Machine-learning estimates, not calculations

rhombohedral perovskite AlLaO<sub>3</sub>, tungsten-chlorine pair (W<sub>La</sub>–Cl<sub>i</sub>) by surrogate DFT-HSE06 (remark: shallow levels aren't counted) -> E(2+/+) - E<sub>VBM</sub> 2.84 eV